All values below are estimates from a machine-learned model of what the named method would give, not calculations or measurements. Some random noise has been added.

Using estimated r2SCAN, we find that the work of separation after relaxation for bismuth (0001) on platinum silicide (111) with 4.5 N atoms per square nanometre where the two meet (remark: not checked against measurements) is 0.4 J/m2.
For the separation energy per unit area (after relaxation, impurity kept on the side that minimizes the energy) for bismuth (0001) deposited over 7.2 atoms/nm² of Mn on Al-ended Nb2AlC (0001) (remark: this method has passed no lab check, and failed one on pairs that react), the estimated r2SCAN+rVV10 value is 1.81 J/m2.
The estimated r2SCAN prediction for the relaxed separation work of an overlayer of antimony (0001) on C54-structured titanium disilicide (001) with 5.1e14 S atoms per square centimetre at the buried interface (remark: not checked against measurements) is 0.01 J/m2.
For Ti-ended titanium diboride (0001) covered first with N at a coverage of 1/3 ML and then with palladium (111) (remark: this method has passed no lab check, and failed one on pairs that react), we find the estimated r2SCAN+rVV10 relaxed separation energy per unit area to be 3.40 J/m2.
In estimated r2SCAN+rVV10, the impurity-modified work of separation associated with the iron (110)/Hf-ended strontium hafnate (010) boundary decorated with B at a coverage of 3/4 ML (remark: this method failed a lab check: a work of adhesion's change between two substrates) is 2.1 J/m2.
The estimated r2SCAN+rVV10 result for the work of separation after relaxation of rhodium (001) deposited over 5.9 atoms of Si per square nanometre on rutile-structured titanium dioxide (110) (remark: this method failed a lab check: a work of adhesion's change between two substrates) is 1.8 J/m2.
The separation energy per unit area (after relaxation, impurity kept on the side that minimizes the energy) obtained with estimated r2SCAN for tin dioxide (110) covered first with 7.0 atoms of S per square nanometre and then with gold (111) (remark: not checked against measurements) is about 0.3 J/m2.
Applied to the chromium (110)/Ta-ended tungsten carbide-structured tantalum nitride (0001) boundary decorated with a sheet density of 1.0e15 O atoms per cm² (remark: this method has passed no lab check, and failed one on pairs that react), estimated r2SCAN+rVV10 gives the film-substrate work of separation (including relaxation, with the impurity remaining on the surface where it is more stable) as about 1.6 J/m2.
For antimony (0001) in contact with zinc oxide (10-10) across an interface containing 9.0e14 atoms/cm² of Ti (remark: not checked against measurements), the estimated r2SCAN relaxed work of separation (cost per unit area of detaching the film, with the impurity on the more favourable face) is 1.3 J/m2.
In this work, the relaxed adhesion energy (work per area to split the interface, minimized over which surface keeps the impurity) for a layer of rhenium (0001) on a substrate of niobium nitride (001) with an amount of H equivalent to 1/4 ML sandwiched between them (remark: this method has passed no lab check, and failed one on pairs that react) at the estimated r2SCAN+rVV10 level is 2.50 J/m2.
According to estimated r2SCAN, the film-substrate work of separation (including relaxation, with the impurity remaining on the surface where it is more stable) for nickel monoaluminide (110) in contact with tantalum monoboride (111) across an interface containing 1.2e15 atoms/cm² of P (remark: not checked against measurements) equals 1.0 J/m2.
Modelling silver (001) on tungsten dioxide (111) with a sheet density of 2.7e14 F atoms per cm² where the two meet (remark: this method has passed no lab check, and failed one on pairs that react) with estimated r2SCAN+rVV10, one finds that the work of separation (relaxed, with the impurity staying on whichever surface gives the lower energy) is 1.0 J/m2.
For antimony (0001)/sodium chloride (001) with 8.9e14 Cl atoms per square centimetre between film and substrate (remark: not checked against measurements), the estimated r2SCAN work of separation (relaxed, with the impurity staying on whichever surface gives the lower energy) is 0.1 J/m2.
Entry for AgMg (110) in contact with Mg-ended magnesium diboride (0001) across an interface containing 5.6 F atoms per square nanometre (remark: this method has passed no lab check, and failed one on pairs that react): estimated r2SCAN+rVV10 relaxed separation work = about 1.2 J/m2.
The relaxed separation energy per unit area that estimated r2SCAN+rVV10 assigns to barium (110) on scandium oxide (110) with Mn at 3/4 monolayer coverage where the two meet (remark: this method failed a lab check: a work of adhesion's change between two substrates) is about 0.6 J/m2.
The estimated r2SCAN+rVV10 number for the work of separation (relaxed, with the impurity staying on whichever surface gives the lower energy) of an interface holding 6.6 atoms of H per square nanometre between rhodium (111) and β-gallia-structured gallium oxide (100) (remark: this method failed a lab check: a work of adhesion's change between two substrates) is 0.7 J/m2.
The film-substrate work of separation (including relaxation, with the impurity remaining on the surface where it is more stable) obtained with estimated r2SCAN+rVV10 for the molybdenum (110)/dimolybdenum carbide (101) interface after the addition of 3.5 atoms of P per square nanometre (remark: this method has passed no lab check, and failed one on pairs that react) is about 3.92 J/m2.
For the work of separation (relaxed, with the impurity staying on whichever surface gives the lower energy) for the tungsten (110)/S-ended Ti2SC (0001) interface after the addition of 10.2 atoms/nm² of Mn (remark: not checked against measurements), the estimated r2SCAN value is about 2.75 J/m2.
